ML estimates for known or invented materials (not first-principles results).

When Al35Si2P35 (P3m1) is calculated with ML-r2SCAN+rVV10 and r2SCAN, the largest longitudinal piezoelectric stress constant is 0.12 C/m².
When Lu3MgAlS7 (lutetium magnesium aluminum sulfide) (P6_3) is calculated with ML-r2SCAN and HSE06, the largest longitudinal piezoelectric stress constant is 0.78 C/m².
We ran ML-r2SCAN meta-GGA on Ca2As6O11 (P1) and found that its largest longitudinal piezoelectric stress constant is 0.67 C/m².
When RbCu2TaSe4 (rubidium copper tantalum selenide) (Ama2) is calculated with ML-r2SCAN+rVV10 and r2SCAN, the largest longitudinal piezoelectric stress constant is 0.19 C/m².
We ran ML-PBEsol+U on RuTaO4 (ruthenium tantalum oxide) (I4_1md) and found that its largest longitudinal piezoelectric stress constant is 0.74 C/m².
We ran ML-r2SCAN meta-GGA on Li4Al3Si3O12F (P-43n) and found that its largest longitudinal piezoelectric stress constant is 0.20 C/m².
We ran ML-r2SCAN+rVV10 and r2SCAN on Mg8Cd3Ag3HgHS14 (P1) and found that its largest longitudinal piezoelectric stress constant is 0.49 C/m².
When Li3PSe4 (Pmn2_1) is calculated with ML-r2SCAN meta-GGA, the largest longitudinal piezoelectric stress constant is 0.23 C/m².
We ran ML-r2SCAN meta-GGA on SrZr7N10 (strontium zirconium nitride) (P1) and found that its largest longitudinal piezoelectric stress constant is 1.83 C/m².
When Bi2OSe2 (Cmc2_1) is calculated with ML-r2SCAN meta-GGA, the largest longitudinal piezoelectric stress constant is 1.59 C/m².
When Ra2As6O11 (P1) is calculated with ML-r2SCAN meta-GGA, the largest longitudinal piezoelectric stress constant is 0.60 C/m².
We ran ML-r2SCAN meta-GGA on ordered Mg0.5Hg0.5Te (P3m1) and found that its largest longitudinal piezoelectric stress constant is 0.20 C/m².
We ran ML-r2SCAN meta-GGA on Cs2Sn2Se3 (P213) and found that its largest longitudinal piezoelectric stress constant is 0.05 C/m².
We ran ML-r2SCAN+rVV10 and r2SCAN on Al6Ag2Te4AsP3 (P-4m2) and found that its largest longitudinal piezoelectric stress constant is 0.07 C/m².
When GeS (R3m) is calculated with ML-r2SCAN+rVV10 and r2SCAN, the largest longitudinal piezoelectric stress constant is 2.83 C/m².
We ran ML-r2SCAN meta-GGA on ZnCu3S4 (zinc copper sulfide) (R3m) and found that its largest longitudinal piezoelectric stress constant is 0.26 C/m².
When CdAl2SiAs4 (I-42m) is calculated with ML-r2SCAN+rVV10 and r2SCAN, the largest longitudinal piezoelectric stress constant is 0.06 C/m².
We ran ML-r2SCAN+U and HSE06 on BaCa3Mn2O8 (barium calcium manganese oxide) (P4mm) and found that its largest longitudinal piezoelectric stress constant is 0.43 C/m².
We ran ML-r2SCAN+U and HSE06 on Ba2LaMoO6 (barium lanthanum molybdenum oxide) (P1) and found that its largest longitudinal piezoelectric stress constant is 1.63 C/m².
When Pd2ZnSiTeSe3 (Cm) is calculated with ML-r2SCAN meta-GGA, the largest longitudinal piezoelectric stress constant is 0.29 C/m².
When LaRuPO6 (P312) is calculated with ML-PBEsol+U, the largest longitudinal piezoelectric stress constant is 0.54 C/m².
When RbZn2AlTe4 (I-42m) is calculated with ML-r2SCAN+rVV10 and r2SCAN, the largest longitudinal piezoelectric stress constant is 0.04 C/m².
When Ga2Te3 (gallium telluride) (Cc) is calculated with ML-r2SCAN+rVV10 and r2SCAN, the largest longitudinal piezoelectric stress constant is 0.19 C/m².
We ran ML-r2SCAN+rVV10 and r2SCAN on Ga4SnGeTe2 (P222) and found that its largest longitudinal piezoelectric stress constant is 0.32 C/m².